Estimates for ideal, clean interfaces

1. Ca₂AsI(101̄4) [R3̄m]/CuSbS₂(001) [Pnma] interface: ML-predicted r2SCAN+rVV10 work of separation 0.7 J/m²
2. PdHg(101) [P4/mmm]/CsN₃(110) [I4/mcm] interface: ML-predicted r2SCAN+rVV10 (remark: this method failed a lab check: work of separation) work of separation 0.2 J/m²
3. ZrS(001) [P4/nmm]/Ag(111) [Fm3̄m] interface: ML-predicted r2SCAN+rVV10 work of separation 0.9 J/m²
4. NiSi(001) [Pnma]/Ru₄Si₃(010) [Pnma] interface: ML-predicted r2SCAN+rVV10 work of separation 3.4 J/m²
5. P63mc BeO(10-10) on R-3m RbTbSe2(10-14): ML-predicted r2SCAN+rVV10 work of separation 0.7 J/m²
6. NdGaO₃(001) [Pnma]/GdScO₃(100) [Pnma] interface: ML-predicted r2SCAN+rVV10 work of separation 3.1 J/m²
7. P63/mmc La(0001) on P-62m TaN(10-10): ML-predicted r2SCAN+rVV10 work of separation 3.4 J/m²
8. Nb₃Au(111) [Pm3̄n]/GaS(0001) [P6₃/mmc] interface: ML-predicted r2SCAN+rVV10 (remark: this method failed a lab check: work of separation) work of separation 1 J/m²
9. P-3m1 Sm2O2S(0001) on Immm Sr2PdO3(001): ML-predicted r2SCAN+rVV10 work of separation 1.1 J/m²
10. Ir(001) on MoC(10−10) (tungsten carbide structure): ML-predicted r2SCAN+rVV10 (remark: this method has passed no lab check, and failed one on pairs that react) work of separation 5.4 J/m²
11. Pnma SrCaGe(100) on Pnma Sr2Sn(001): ML-predicted r2SCAN+rVV10 work of separation 0.8 J/m²
12. Re(101̄0) [P6₃/mmc]/Fe₄N(111) [Pm3̄m] interface: ML-predicted r2SCAN+rVV10 work of separation 5.6 J/m²